Rough figures, taken from calculations and perturbed at random

Formula, Space group, Case, Functional, Result
α-Al2O3, R-3c, Si on Al's site next to Y on Al's site, approximate HSE06, binding energy (Fermi level at mid-gap) 0.45 eV
w-AlN, -, Mg on Al's site next to Sc on Al's site, approximate HSE06, binding energy of the neutral pair 0.37 eV